compound & symmetry & method & n(589 nm) \\
\hline
Ag3 K3 P2 & R-3m & ML-r2SCAN+rVV10 shifted to the HSE06 gap & 3.45 \\
Cu2 Ge1 Mn1 S2 Se2 & C2 & ML-r2SCAN shifted to the HSE06 gap & 3.27 \\
C8H8AgBr3Mg3 & P-1 & ML-r2SCAN+rVV10 shifted to the HSE06 gap & 1.86 \\
Mg(BH4)2 (magnesium borohydride) & I4_1/acd & ML-r2SCAN shifted to the HSE06 gap & 1.63 \\
Cu1 Ga1 Rb1 Te3 & P2_1/c & ML-r2SCAN shifted to the HSE06 gap+SOC & 2.66 \\
Ge1 Mn1 S4 & P2/m & ML-r2SCAN+rVV10 shifted to the HSE06 gap & 3.94 \\
C8H2Cu2I12O & P-1 & ML-r2SCAN+rVV10 shifted to the HSE06 gap & 2.33 \\
CsRbSc2Pb2I12 & P212121 & ML-r2SCAN+rVV10 shifted to the HSE06 gap & 2.32 \\
Ra2AcRuO6 & C2/m & ML-r2SCAN shifted to the HSE06 gap & 2.37 \\
Fr3AgCl4 & I4/mmm & ML-r2SCAN shifted to the HSE06 gap & 1.73 \\
EuHgGeS4 & C2/m & ML-r2SCAN+rVV10 shifted to the HSE06 gap & 2.51 \\
I12 Pb1 Pt1 Tl6 & R-3 & ML-r2SCAN shifted to the HSE06 gap+SOC & 3.12 \\
Sr2YF7 & I4 & ML-r2SCAN shifted to the HSE06 gap & 1.51 \\
Ag4 Ge3 Mg6 S14 & I-4 & ML-r2SCAN shifted to the HSE06 gap & 2.34 \\
Rb1 S8 Sm5 & C2/m & ML-r2SCAN shifted to the HSE06 gap & 2.45 \\
Al1 Ge1 Ni1 Se4 & I-4 & ML-r2SCAN shifted to the HSE06 gap & 3.12 \\
O12 Tl5 V3 & Ia-3d & ML-r2SCAN+U shifted to the HSE06 gap & 2.47 \\
At3 Cs2 I3 K2 Rb2 & Pbcn & ML-r2SCAN shifted to the HSE06 gap+SOC & 1.83 \\
Ga1 H8 K1 N4 & P2_1/c & ML-r2SCAN+rVV10 shifted to the HSE06 gap & 1.64 \\
Fe1 O11 V4 & P2_1/c & ML-r2SCAN+U shifted to the HSE06 gap & 2.37 \\
Cs2IF & P4/nmm & ML-r2SCAN+rVV10 shifted to the HSE06 gap & 1.70 \\
B1 Br2 C5 Mn1 O5 & Fdd2 & ML-r2SCAN+U+rVV10 shifted to the HSE06 gap & 1.83 \\
Au1 F5 Mg1 & P4/n & ML-r2SCAN shifted to the HSE06 gap & 1.65 \\
Ge1 Si2 Sn1 & I-42d & ML-r2SCAN shifted to the HSE06 gap & 4.58 \\